AlAsSb (Sb fraction 0.9375)/AlGaSb (Al fraction 0.5), pseudomorphic on In0.6875Ga0.3125As(001) | ML-HSE06 with spin–orbit coupling (remark: this method failed a lab check) | valence-band edge of the first layer above that of the second layer: -0.28 eV
InAs/Al0.3125Ga0.6875As0.375Sb0.625, pseudomorphic on GaSb(001) | ML-HSE06 with spin–orbit coupling (remark: this method failed a lab check) | valence-band edge of the first layer above that of the second layer: -0.37 eV
Hg0.4375Zn0.5625S0.625Se0.0625Te0.3125/AlSb, pseudomorphic on InP(110) | ML-HSE06 with spin–orbit coupling (remark: this method failed a lab check) | valence-band edge of the first layer above that of the second layer: -0.93 eV
GaSb/Zn0.25Cd0.3125Mg0.4375S0.5Se0.5, pseudomorphic on In0.375Al0.625As(110) | ML-HSE06 with spin–orbit coupling (remark: this method failed a lab check) | valence-band edge of the first layer above that of the second layer: 2.45 eV
AlGaP (Al fraction 0.1875)/AlGaP (Al fraction 0.875), pseudomorphic on AlP(001) | ML-HSE06 with spin–orbit coupling (remark: this method failed a lab check) | valence-band edge of the first layer above that of the second layer: 0.43 eV
In0.25Ga0.75As/InAs0.0625P0.9375 on In0.625Ga0.375As(110) | ML-HSE06 with spin–orbit coupling (remark: this method failed a lab check) | valence-band edge of the first layer above that of the second layer: 0.48 eV
In0.4375Al0.5625As0.375P0.625/AlAs0.75P0.25 on AlP(001) | ML-HSE06 with spin–orbit coupling (remark: this method failed a lab check) | valence-band edge of the first layer above that of the second layer: 0.17 eV
In0.5Ga0.5As/In0.6875Al0.25Ga0.0625As0.9375P0.0625 on InP(001) | ML-HSE06 with spin–orbit coupling (remark: this method failed a lab check) | valence-band edge of the first layer above that of the second layer: 0.12 eV
AlGaAs (Al fraction 0.75)/In0.625Al0.375As0.6875Sb0.3125, pseudomorphic on InAs(110) | ML-HSE06 with spin–orbit coupling (remark: this method failed a lab check) | valence-band edge of the first layer above that of the second layer: -0.22 eV
AlAsP (P fraction 0.4375)/SiSn (Sn fraction 0.09375), pseudomorphic on Si0.28125Ge0.71875(001) | ML-HSE06 with spin–orbit coupling (remark: this method failed a lab check) | valence-band edge of the first layer above that of the second layer: -0.73 eV
In0.3125Al0.6875As0.4375Sb0.5625/In0.375Al0.5Ga0.125As0.5Sb0.5, pseudomorphic on GaSb(001) | ML-HSE06 with spin–orbit coupling (remark: this method failed a lab check) | valence-band edge of the first layer above that of the second layer: -0.03 eV
InGaSb (In fraction 0.9375)/InGaSb (In fraction 0.75), pseudomorphic on GaP0.3125Sb0.6875(001) | ML-HSE06 with spin–orbit coupling (remark: this method failed a lab check) | valence-band edge of the first layer above that of the second layer: 0.06 eV
In0.6875Al0.0625Ga0.25As/In0.3125Al0.375Ga0.3125As, pseudomorphic on GaAs(001) | ML-HSE06 with spin–orbit coupling (remark: this method failed a lab check) | valence-band edge of the first layer above that of the second layer: 0.28 eV
GaAs0.375Sb0.625/CdSe on InAs(001) | ML-HSE06 with spin–orbit coupling (remark: this method failed a lab check) | valence-band edge of the first layer above that of the second layer: 1.32 eV
In0.9375Al0.0625As0.5625P0.4375/In0.5Al0.0625Ga0.4375P, pseudomorphic on InP(001) | ML-HSE06 with spin–orbit coupling (remark: this method failed a lab check) | valence-band edge of the first layer above that of the second layer: 0.15 eV
InAlAs (In fraction 0.125)/GaPSb (Sb fraction 0.5), pseudomorphic on GaAs(001) | ML-HSE06 with spin–orbit coupling (remark: this method failed a lab check) | valence-band edge of the first layer above that of the second layer: -0.86 eV